Machine-learning estimates, not calculations

baddeleyite-type hafnia, complex formed by a Hf vacancy and a Ni interstitial defect by ML-predicted HSE06 (remark: shallow levels aren't counted) → ε(2−/3−) − Ev 3.48 eV
wurtzite gallium(III) nitride [P6₃mc], complex formed by a Fe-on-Ga substitution and a Sr-on-Ga substitution by estimated HSE06 (remark: shallow levels aren't counted) → ε(+/0) − Ev 0.23 eV
diamond cubic silicon, complex formed by a Na interstitial defect and a Na interstitial defect by surrogate HSE06 (remark: shallow levels aren't counted) → ε(2+/0) − Ev 0.98 eV
β-gallium(III) oxide, complex formed by a Mo-on-Ga substitution and a Fe interstitial defect by ML-predicted HSE06 (remark: shallow levels aren't counted) → ε(+/0) − Ev 3.78 eV
cubic indium(III) oxide, complex formed by a Be-on-In substitution and a Si-on-In substitution by estimated HSE06 (remark: shallow levels aren't counted) → ε(+/0) − Ev 1.22 eV
rutile titania, complex formed by a C-on-Ti substitution and a Na interstitial defect by surrogate HSE06 (remark: shallow levels aren't counted) → ε(+/−) − Ev 3.06 eV
alpha-aluminum oxide, complex formed by a K-on-Al substitution and a Zr-on-Al substitution by ML-predicted HSE06 (remark: shallow levels aren't counted) → ε(−/2−) − Ev 7.08 eV
HfZrO4 [Pc], As on Zr's site next to B on Hf's site, an ordered alloy by ML-estimated HSE06 (remark: shallow levels aren't counted) → ε(2+/+) − Ev 0.74 eV
A-lanthana, complex formed by a Ta-on-La substitution and a Na interstitial defect by estimated HSE06 (remark: shallow levels aren't counted) → ε(2−/3−) − Ev 5.25 eV
monoclinic ZrO2 [P21/c], Ti on Zr's site next to interstitial Cr by ML-estimated HSE06 (remark: shallow levels aren't counted) → ε(−/2−) − Ev 4.94 eV